Machine-learning estimates, not calculations

surrogate r2SCAN+rVV10 run on MoP(101̄1) on top of Ag(111) finished: interface separation energy = 2.39 J/m2
surrogate r2SCAN+rVV10 run on Ti₄O₅(001) on top of ZrN(100) finished: interface separation energy = 2.02 J/m2
surrogate r2SCAN+rVV10 run on R-3m NaInSe2(01-12) on Pnnm FeAs2(010) finished: interface separation energy = 0.63 J/m2
surrogate r2SCAN+rVV10 run on TiAl₃(001) on top of Ti₃AlN(100) finished: interface separation energy = 3.18 J/m2
surrogate r2SCAN+rVV10 run on Ti₂O(0001) on top of HfSi₂(010) finished: interface separation energy = 5.09 J/m2
surrogate r2SCAN+rVV10 run on P4/nmm TaMoN(001) on I-4 Ni3P(110) finished: interface separation energy = 2.16 J/m2
surrogate r2SCAN+rVV10 run on hexagonal La(0001) on top of TaB(111) finished: interface separation energy = 3.02 J/m2
surrogate r2SCAN+rVV10 run on hexagonal YSi₂(112̄0) on top of Rb₂PtS₂(011) (remark: this method failed a lab check: work of separation) finished: interface separation energy = 0.4 J/m2
surrogate r2SCAN+rVV10 run on rock salt-structured BaO(001)/AgMg(110) interface (remark: this method failed a lab check: a work of adhesion's change between two substrates) finished: work of interfacial separation per unit area = 0.84 J/m2
surrogate r2SCAN+rVV10 run on I4/mmm Ba3In2O6(001) on Pnma SrHfO3(010) finished: interface separation energy = 2.72 J/m2
surrogate r2SCAN+rVV10 run on Ru₄Si₃(001) on top of FeP₂(010) (remark: this method failed a lab check: work of separation) finished: interface separation energy = 3.32 J/m2
surrogate r2SCAN+rVV10 run on BaMoO₃(100) on top of Ta₂C(0001) finished: interface separation energy = 3.58 J/m2
surrogate r2SCAN+rVV10 run on I-4 Zr3Te(110) on Fm-3m Co2MnGa(110) finished: interface separation energy = 3.99 J/m2
surrogate r2SCAN+rVV10 run on Y₅Ge₃(101̄0) on top of Hf₃AlN(010) finished: interface separation energy = 3.27 J/m2
surrogate r2SCAN+rVV10 run on Pm-3m PdCu3(110) on R-3m GeSb2Te4(0001) (remark: this method failed a lab check: work of separation) finished: interface separation energy = 1.59 J/m2
surrogate r2SCAN+rVV10 run on Tm(101̄1) on top of Sm(0001) finished: interface separation energy = 2.15 J/m2
surrogate r2SCAN+rVV10 run on WC(101̄0) on top of SrO(100) (remark: this method failed a lab check: work of separation) finished: interface separation energy = 0.81 J/m2
surrogate r2SCAN+rVV10 run on FeNi(101) on top of KLaS₂(101̄4) (remark: this method failed a lab check: work of separation) finished: interface separation energy = 1.27 J/m2
surrogate r2SCAN+rVV10 run on Mo₂C(101) on top of LaPb₃(111) finished: interface separation energy = 2.57 J/m2
surrogate r2SCAN+rVV10 run on ScPt₃(110) on top of Ti₅Te₄(110) finished: interface separation energy = 2.38 J/m2
surrogate r2SCAN+rVV10 run on A15 W(111) on top of Nb₃Si₂(110) finished: interface separation energy = 5.55 J/m2
surrogate r2SCAN+rVV10 run on P-3m1 TiTe2(0001) on R-3c Fe2O3(0001) (remark: this method failed a lab check: work of separation) finished: interface separation energy = 0.49 J/m2
surrogate r2SCAN+rVV10 run on P42/mnm GeO2(110) on R3m RbIO3(11-20) finished: interface separation energy = 1.3 J/m2
surrogate r2SCAN+rVV10 run on TaSe₃(001) on top of Nd₂O₂S(0001) (remark: this method failed a lab check: work of separation) finished: interface separation energy = 0.61 J/m2